Neural-network predictions for known or invented materials

When Hf32.9Si1.7O57.5N7.8 glass is calculated with ML-r²SCAN with HSE06's shift (remark: a learned potential made the glass; this method failed a lab check), the predicted Tauc gap is 4.3 eV.